- Fe₆Ca₁₂N₁₃ (space group Cmcm, orthorhombic): ML-DFT (r2SCAN) vibrational Helmholtz free energy at 1000 K -251 meV per atom
- Ni₃MgB₆SO₁₂ (space group I4̄3m, cubic): ML-DFT (r2SCAN) vibrational Helmholtz free energy at 1000 K -83 meV per atom